Neural-network predictions for materials that may not exist (not simulated directly).

With ML-r2SCAN, we obtain for AlSi2As (No. 160) a static εr of 11.2. Calculations on Sn3Ag2Te6Se (No. 58) with ML-HSEsol yield a static εr of 19.7. Calculations on NdSb3Te6 (R3m) with ML-r2SCAN yield a static εr of 87. Calculations on Ra6CdSiB6O18 (No. 148) with ML-r2SCAN yield a static εr of 11.7. With ML-r²SCAN, with HSE06's ε∞, we obtain for double perovskite RuLa2LiO6 a static εr of 24.6. Calculations on PbBi2CdO6 (R3) with ML-r2SCAN yield a static εr of 33.4. With ML-r2SCAN, we obtain for strontium platinum oxide (Sr4PtO6) (No. 167) a static εr of 14.0. With ML-r²SCAN and HSE06, we obtain for actinium copper oxide (AcCu2O4) (No. 88) a static εr of 12.6.